A fitted model's guesses for possibly hypothetical materials (not first-principles results)

* RbLaTiO4 in P4/nmm, No. 129, neutral O vacancy, O-rich regime: ML-r2SCAN meta-GGA E_f 5.69 eV
* amorphous Fe45P11Cr35Zr9: ML-r2SCAN meta-GGA (remark: a learned potential made the glass) density ρ 6.80 g/cc
* NbMoO2 in R-3m, No. 166, (0001) surface plane: an ML model of the study of adsorption in HSE06+D4 (starting from r²SCAN's structures) H adsorption energy (HSE06+D4) -0.86 eV
* ZnY2O4 (2L): ML-r²SCAN+rVV10 (remark: this method failed a lab check) interlayer separation energy 0.396 J m⁻²
* amorphous Ga13Sb6S81: ML-r²SCAN+rVV10 (remark: a learned potential made the glass) Young's modulus (Y) 16.9 GPa
* Pd2SnAs in R-3m: ML-r2SCAN meta-GGA bulk modulus B 116 GPa
* Mg9V2Ag2TePt4 in Cmmm: ML-r2SCAN meta-GGA unscreened plasma frequency 2.94 eV
* La3Zn3Co8 in Immm, No. 71: ML-r2SCAN meta-GGA unscreened plasma frequency 2.42 eV
* C7H16N2O4S in P-1, No. 2: ML-r²SCAN+rVV10 average electron effective mass 4.5 m_0
* Sr5(FeO3)3Cl in C2221, No. 20: ML-r2SCAN meta-GGA shear modulus G 52 GPa
* monoclinic Ba3As14(010) covered by fcc Ag(111): ML-r²SCAN+rVV10 with HSE06 band edges (remark: this method failed a lab check) n-type SBH 0.67 eV
* CoVO3 in Pnma, No. 62: ML-HSE06, on the structure from r²SCAN+U optical permittivity ε_opt 6.53